Machine-learning estimates, not calculations

compound & space group & case & functional & remark & result \\
\hline
monoclinic ZrO$_2$ & P2$_1$/c & defect pair of a substitutional boron impurity at the zirconium site and a lithium interstitial & ML-HSE06 & shallow levels aren't counted & (3+/2+) charge transition level below the CBM 4.98 eV \\
beta-Ga$_2$O$_3$ & C2/m & defect pair of a substitutional barium impurity at the gallium site and a substitutional zirconium impurity at the gallium site & ML-predicted HSE06 & - & E$_b$ (neutral defects, energy released on pairing) 3.49 eV \\
zinc-blende ZnSe & - & defect pair of a substitutional calcium impurity at the zinc site and a nickel interstitial & surrogate HSE06 & shallow levels aren't counted & (+/0) charge transition level above the VBM 1.05 eV \\
monoclinic HfO2 & P21/c & La on Hf's site next to interstitial vanadium (V, which isn't a vacancy) & ML-predicted HSE06 & - & E$_b$ (neutral defects, energy released on pairing) 3.84 eV \\
hexagonal GaN & - & defect pair of a fluorine interstitial and a nitrogen interstitial & ML-estimated HSE06 & shallow levels aren't counted & (2+/+) charge transition level above the VBM 0.94 eV \\
4H-SiC & - & defect pair of a substitutional aluminum impurity at the carbon site and a substitutional boron impurity at the carbon site & surrogate HSE06 & - & E$_b$ (neutral defects, energy released on pairing) 1.33 eV \\
bixbyite In$_2$O$_3$ & Ia$\bar{3}$ & interstitial germanium (Ge$_{i}$) diffusion, charge state +2 & ML-HSE06 & - & migration barrier 1.23 eV \\
rock-salt MgO & - & defect pair of a substitutional tin impurity at the magnesium site and a substitutional yttrium impurity at the magnesium site & estimated HSE06 & shallow levels aren't counted & (3+/+) charge transition level above the VBM 4.02 eV \\
hexagonal La$_2$O$_3$ & - & defect pair of a substitutional sodium impurity at the lanthanum site and an iron interstitial & ML-predicted HSE06 & - & E$_b$ ((Na$_{La}$–Fe$_{i}$) (q = +2) formed from Na$_{La}$ (q = -1) + Fe$_{i}$ (q = +3), energy released on pairing) 2 eV \\
sapphire (Al$_2$O$_3$) & - & defect pair of a substitutional niobium impurity at the aluminum site and a substitutional titanium impurity at the aluminum site & ML-estimated HSE06 & shallow levels aren't counted & (2-/3-) charge transition level below the CBM 0.11 eV \\
zinc-blende ZnTe & F$\bar{4}$3m & interstitial bromine (Br$_{i}$) diffusion, charge state -1 & ML-estimated r²SCAN & - & migration barrier 1 eV \\
cubic diamond (C) & - & defect pair of a chlorine substitutional and a germanium substitutional & estimated HSE06 & - & E$_b$ ((Cl$_{C}$–Ge$_{C}$) (q = -2) formed from Cl$_{C}$ (q = -2) + Ge$_{C}$ (q = 0), energy released on pairing) 1.34 eV \\
wurtzite AlN & - & defect pair of a substitutional germanium impurity at the aluminum site and a substitutional molybdenum impurity at the aluminum site & estimated HSE06 & - & E$_b$ ((Ge$_{Al}$–Mo$_{Al}$) (q = +1) formed from Ge$_{Al}$ (q = +1) + Mo$_{Al}$ (q = 0), energy released on pairing) 0.07 eV \\
TaC & Fm-3m & In migration by the vacancy mechanism, rock-salt, on Ta's site, paired with a vacancy of Ta & surrogate r²SCAN & - & migration barrier 4.97 eV \\
sinoite (Si$_2$N$_2$O) & - & defect pair of a substitutional phosphorus impurity at the oxygen site and an iron interstitial & surrogate HSE06 & shallow levels aren't counted & (2+/+) charge transition level above the VBM 0.42 eV \\
bixbyite Y$_2$O$_3$ & Ia$\bar{3}$ & interstitial argon (Ar$_{i}$) diffusion, charge state -2 & ML-r²SCAN & - & migration barrier 1.68 eV \\
zinc-blende GaAs & F$\bar{4}$3m & defect pair of a substitutional boron impurity at the gallium site and a chromium interstitial & ML-predicted HSE06 & - & E$_b$ ((B$_{Ga}$–Cr$_{i}$) (q = 0) formed from B$_{Ga}$ (q = 0) + Cr$_{i}$ (q = 0), energy released on pairing) 0.22 eV \\
HfZrO$_4$ & Pc & defect pair of a substitutional gallium impurity at the zirconium site and a substitutional lanthanum impurity at the hafnium site, compositionally ordered alloy & ML-predicted HSE06 & shallow levels aren't counted & (+/0) charge transition level above the VBM 0.63 eV \\
zinc-blende SiGe & F-43m & P on Si's site next to interstitial Mn, an ordered alloy & ML-predicted HSE06 & - & E$_b$ ((P$_{Si}$–Mn$_{i}$) (q = +1) formed from P$_{Si}$ (q = +1) + Mn$_{i}$ (q = 0), energy released on pairing) 0.15 eV \\
WSe2 & P63/mmc & Fe migration by the interstitial mechanism, bulk 2H, charge +1 & surrogate r²SCAN & - & migration barrier 0.82 eV \\
h-BN & P63/mmc & Y on B's site next to interstitial vanadium (V, which isn't a vacancy) & surrogate HSE06 & - & E$_b$ ((Y$_{B}$–vanadium$_{i}$) (q = -1) formed from Y$_{B}$ (q = 0) + vanadium$_{i}$ (q = -1), energy released on pairing) 1.86 eV \\
β-Si3N4 & P63/m & Li on Si's site next to Sr on Si's site & ML-HSE06 & - & E$_b$ ((Li$_{Si}$–Sr$_{Si}$) (q = -2) formed from Li$_{Si}$ (q = -1) + Sr$_{Si}$ (q = -1), energy released on pairing) 1.64 eV \\
HfSiO$_4$ & I4$_1$/amd & defect pair of a substitutional germanium impurity at the hafnium site and a substitutional zinc impurity at the silicon site & ML-estimated HSE06 & - & E$_b$ ((Ge$_{Hf}$–Zn$_{Si}$) (q = -1) formed from Ge$_{Hf}$ (q = 0) + Zn$_{Si}$ (q = -1), energy released on pairing) 0.65 eV \\
low quartz (SiO$_2$) & - & defect pair of a substitutional arsenic impurity at the silicon site and a substitutional cadmium impurity at the silicon site & surrogate HSE06 & - & E$_b$ ((As$_{Si}$–Cd$_{Si}$) (q = -1) formed from As$_{Si}$ (q = +1) + Cd$_{Si}$ (q = -2), energy released on pairing) 2.41 eV \\